Tl2Pd(SeSb4)2·6H2O (space group No. 14)
functional: ML-r²SCAN+U
electron effective mass m*: 0.65 m_e